Source of all values: a machine-learned model estimating the named method's output, not calculations or measurements. Some random noise has been added.

Note that the estimated HSE06 neutral-pair binding energy (positive when the pair is more stable than its separate neutral parts) for substitutional Sr on the La site paired with the Li_i defect at nearest-neighbour distance in rhombohedral LaAlO3 is about 4.5 eV.
As for S occupying one O site paired with the F interstitial at nearest-neighbour distance in HfZrO4, the binding energy (drop in energy from two distant neutral defects to one neutral pair) with estimated HSE06 comes out at 0.5 eV.
System: the Ni_Si substitutional defect with the Zr monovacancy as its nearest neighbour in ZrSiO4 (I41/amd); functional: estimated HSE06; binding energy (drop in energy from two distant neutral defects to one neutral pair): about 1.6 eV.
As for WSe2 (P63/mmc) containing an extra Pd atom between lattice sites and the Pt_i defect as nearest neighbours, the pair binding energy (neutral charge states, negative if unbound) with estimated HSE06 comes out at 1.03 eV.
Estimated HSE06 predicts the binding energy (cost of moving the two defects far apart, all species neutral) for interstitial Zr directly beside substitutional vanadium on the Zn site in ZnTe (F-43m) to be about 1.8 eV.
For the pair binding energy (neutral charge states, negative if unbound) of a vacancy on the Zn sublattice directly beside vanadium on the Zn sublattice in wurtzite ZnO, estimated HSE06 yields 4.8 eV.
The estimated HSE06 data give the neutral complex binding energy for In occupying one Hf site as a nearest neighbour of Al at an interstitial site in Hf0.5Zr0.5O2 in hafnia's polar orthorhombic form, with Hf and Zr in alternate (001) planes as 5.49 eV.
Within the estimated HSE06 approximation, the binding energy (neutral pair relative to its separate neutral parts, positive if bound) for the 1NN complex of Co occupying one Hf site with the Ga_Hf substitutional defect in HfSiO4 (I41/amd) takes the value 0.9 eV.
For a system consisting of one Y atom in place of a host Ga atom next to the H interstitial in zinc-blende GaP, the estimated HSE06 pair binding strength (energy by which the neutral pair lies below its separate neutral constituents) is about 0.75 eV.
